formula; theory; remark; metal gate effective work function [eV]
crystalline CuHf/amorphous Al2O3; ML-r²SCAN; "a learned potential made the glass; this method failed a lab check"; 3.7
Pd3Zr on amorphous Al2O3; ML-r²SCAN; "a learned potential made the glass; this method failed a lab check"; 4.4
crystalline MoZrC2 on amorphous Al2O3 with 4.5 O/nm² between them; ML-r²SCAN; "a learned potential made the glass; this method failed a lab check"; 4.1
crystalline WCuN2 on amorphous ZrO2 with 2 O/nm² between them; ML-r²SCAN; "a learned potential made the glass; this method failed a lab check"; 4.3
Nb3Ta/amorphous SiO2; ML-r²SCAN; "a learned potential made the glass; this method failed a lab check"; 3.9
Pb3Zn/amorphous ZrO2; ML-r²SCAN; "a learned potential made the glass; this method failed a lab check"; 4.1
crystalline TiN on amorphous HfSiO4 with 7 O/nm² between them; ML-r²SCAN; "a learned potential made the glass; this method failed a lab check"; 5.8
HfMn3 on amorphous Al2O3; ML-r²SCAN; "a learned potential made the glass; this method failed a lab check"; 3.8
Sr3Cd on amorphous ZrO2; ML-r²SCAN; "a learned potential made the glass; this method failed a lab check"; 3.5
Mg3Al/amorphous ZrO2, with 4.5 interfacial O atoms per nm²; ML-r²SCAN; "a learned potential made the glass; this method failed a lab check"; 3.4
AuCr/amorphous Al2O3; ML-r²SCAN; "a learned potential made the glass; this method failed a lab check"; 4.5
LaNi/amorphous ZrO2; ML-r²SCAN; "a learned potential made the glass; this method failed a lab check"; 3.6
AlZr/amorphous HfSiO4; ML-r²SCAN; "a learned potential made the glass; this method failed a lab check"; 3.9
Mn/amorphous Al2O3, with 4.5 interfacial O atoms per nm²; ML-r²SCAN; "a learned potential made the glass; this method failed a lab check"; 4.8
crystalline ZnC on amorphous Al2O3; ML-r²SCAN; "a learned potential made the glass; this method failed a lab check"; 3.9
crystalline CuTa on amorphous ZrO2; ML-r²SCAN; "a learned potential made the glass; this method failed a lab check"; 3.8